Estimated by a model fitted to DFT

Within ML-predicted HSE06, the 1NN complex of substitutional Ag on the Ge site with the Be_Ge substitutional defect in quartz-type GeO2 is found to have a pair binding energy at total charge 0 of 1.99 eV.
A complex of Li occupying one Al site and C at a site normally held by Al at nearest-neighbour separation in alpha-Al2O3 [R-3c] was studied in estimated HSE06, where its binding energy (positive if they attract) (between neutral defects) equals 5.2 eV.
Within ML-estimated HSE06, a Hf_i interstitial beside calcium in place of one zirconium atom in HfZrO4 [Pc] (an ordered alloy) is found to have a binding energy, neutral complex from neutral partners of 7.84 eV.
A nearest-neighbor pair of beryllium replacing a strontium atom and barium in place of one strontium atom in tetragonal SrTiO3 [I4/mcm] was studied in ML-estimated HSE06, where its binding energy (positive if they attract) (Ba_Sr(0) + Be_Sr(0) → Ba_Sr–Be_Sr(0)) equals 0.02 eV.
Within ML-predicted HSE06, the Cu_i defect as a nearest neighbour of the Ge vacancy in diamond-cubic Ge is found to have a stabilization energy of the pair in v_Ge(-2) + Cu_i(+1) → v_Ge–Cu_i(-1) of 1.35 eV.
The Ca-on-Sn substitution paired with one Ta atom in place of a host Sn atom at nearest-neighbour distance in rutile SnO2 was studied in ML-predicted HSE06, where its complex binding energy for total charge 0 equals 0.99 eV.
The Hf_Al-Sr_Al complex in wurtzite AlN [P63mc] was studied in ML-estimated HSE06, where its reaction energy gain for Hf_Al(+1) + Sr_Al(0) → Hf_Al–Sr_Al(+1) equals 0.27 eV.
Within surrogate HSE06, a single C interstitial adjacent to one H atom in an interstitial position in bulk 2H-WS2 is found to have a binding energy (positive if they attract) (C_i(0) + H_i(+1) → C_i–H_i(+1)) of 2.25 eV.